formula; space group; method; C44 [GPa]
La-Hf-Ni compound La4HfNi5; P4/mmm, tetragonal; ML-r²SCAN; 16
Mn2Co2Ir2InAs; P-4m2, tetragonal; ML-r²SCAN; 106
thallium copper tantalum sulfide Tl3Cu3Ta2S8; C2, monoclinic; ML-r2SCAN+rVV10; 8
Ba-Au-Pt compound Ba4AuPt3; P4/mmm, tetragonal; ML-r²SCAN; 18
calcium tungsten oxide Ca3W2O7; I4/mmm, tetragonal; ML-r2SCAN+U; 46
Co-Ir compound CoIr8; I4/mmm, tetragonal; ML-r²SCAN; 240
ScLaO3; Pnma; ML-r²SCAN; 93
Gd6ZrSi2Bi7O29; P4/mmm, tetragonal; ML-r²SCAN; 56
lanthanum europium telluride La13Eu3Te24; P1, triclinic; ML-r²SCAN; 20
lanthanum zinc copper telluride La2ZnCuTe5; P-1, triclinic; ML-r²SCAN; 22
lanthanum manganese sulfide La3MnS6; Cmc21, orthorhombic; ML-r2SCAN+rVV10; 17
Ti-Ni-Al-Bi compound Ti2Ni2AlBi; I-42d, tetragonal; ML-r²SCAN; 73